Formula	Theory	Remark	Result
Ca0.5Pb0.5Zr0.25Ti0.75O3–KTaO3 heterointerface, strained to La0.5Bi0.5Ga0.75Sc0.25O3 (001)	an ML model of a dielectric-dependent hybrid+SOC	this method failed a lab check	valence band lineup (Ca0.5Pb0.5Zr0.25Ti0.75O3 measured from KTaO3) 1.50 eV
KNbO3–BiAl0.25Sc0.75O3 heterointerface, strained to NaNbO3 (001)	an ML model of a dielectric-dependent hybrid+SOC	this method failed a lab check	valence band lineup (KNbO3 measured from BiAl0.25Sc0.75O3) -0.99 eV